Estimated by a model fitted to DFT

zinc-blende SiGe (F-43m), Cr_i-K_i complex, an ordered alloy
functional: ML-predicted HSE06
remark: shallow levels aren't counted
location of ε(+2/+1) above the valence band edge: 0.42 eV